Machine-learning estimates for materials that may not exist (not first-principles results)

Calculations on ruthenium niobium oxide (RuNb3O6) (R-3, no. 148) with ML-r²SCAN yield a phonon cut-off frequency ν_max of 704 cm-1.
Calculations on francium magnesium scandium fluoride (FrMgScF6) (Imma, no. 74) with ML-r2SCAN shifted to the HSE06 gap yield an optical birefringence (λ → ∞) of 0.012.